V(110) on MgCO₃(101̄4) (calcite type)
functional: ML-r2SCAN+rVV10 with HSE06 band edges
Schottky barrier to the conduction band: 2.18 eV

In(101) on Si₃N₄(0001) (β-silicon nitride structure)
functional: ML-r2SCAN+rVV10 with HSE06 band edges
Schottky barrier to the conduction band: 3.68 eV

RuAl(110) on Si₃N₄(101̄0) (α-silicon nitride structure)
functional: ML-r2SCAN+rVV10 with HSE06 band edges
Schottky barrier to the conduction band: 3.95 eV

Cr(110) on Sr-ended SrHfO₃(101) (orthorhombic perovskite type)
functional: ML-r2SCAN+rVV10 with HSE06 band edges
Schottky barrier to the conduction band: 1.87 eV

Co(0001) on LiGaO₂(100) (β-NaFeO2 type)
functional: ML-r2SCAN+rVV10 with HSE06 band edges
Schottky barrier to the conduction band: 1.72 eV

Hf(0001) on Li2O(110) (antifluorite structure)
functional: ML-r2SCAN+rVV10 with HSE06 band edges
Schottky barrier to the conduction band: 2.42 eV

Ag(111) on Li2SiO3(100) (lithium metasilicate structure)
functional: ML-r2SCAN+rVV10 with HSE06 band edges
Schottky barrier to the conduction band: 3.74 eV

Ta(110) on YTaO₄(1̄11) (M′-fergusonite type)
functional: ML-r2SCAN+rVV10 with HSE06 band edges
Schottky barrier to the conduction band: 1.53 eV